Estimates, from a fitted model

# ML-estimated band gap [electron-volts]; ML-estimated bulk modulus [gigapascals]
BaFeNdO7Zn3 = 2.37 122
Zn0.17Co0.83S = 0.91 93
BaGa8S13 = 3.27 46.4
Ga1.65Cu0.9S2.1 = 2.17 65
KOsO4 = 1.05 20.9
Rb2Be3Te4 = 2.92 25.4
Rh0.335Ni0.335S2 = 1.04 75
Ca2PrNbO6 = 3.87 136